Output of a DFT surrogate for materials that may not exist (not simulated directly).

K2H2Se (I4/mmm); ML-r²SCAN + SOC; conduction spin splitting: 0 meV
Na3P11 (Pbcn); ML-r²SCAN + SOC; conduction spin splitting: 0 meV
Ca2Hg3Po3Te4Se4 (P-1); ML-r²SCAN + SOC; conduction spin splitting: 0 meV
C16H16IF3P2 (P21); ML-r²SCAN + SOC; conduction spin splitting: 0 meV
K2Mo2O7 (Ama2); ML-r²SCAN + SOC; conduction spin splitting: 1 meV
BeAlON (P63mc); ML-r²SCAN + SOC; conduction spin splitting: 0 meV
ordered Cs0.25Rb0.75I (Cmmm); ML-r²SCAN + SOC; conduction spin splitting: 0 meV
Tl3TaS4 (I-43m); ML-r²SCAN + SOC; conduction spin splitting: 15 meV
Mn6SnO8 (Fm-3m); ML-r²SCAN + SOC; conduction spin splitting: 0 meV
CsTl2NiS2 (Pnnm); ML-r²SCAN + SOC; conduction spin splitting: 0 meV
CsRb3Li2Cu2Te4 (P-4); ML-r²SCAN + SOC; conduction spin splitting: 0 meV
C8H16Br4O4Sn (Cmcm); ML-r²SCAN + SOC; conduction spin splitting: 0 meV
Sc3Hg3BiO9 (I41cd); ML-r²SCAN + SOC; conduction spin splitting: 6 meV
AgMgBiSe3 (Cm); ML-r²SCAN + SOC; conduction spin splitting: 133 meV
CsTcF8 (P4/nmm); ML-r²SCAN + SOC; conduction spin splitting: 0 meV
Li4GaAl3O8 (R-3m); ML-r²SCAN + SOC; conduction spin splitting: 0 meV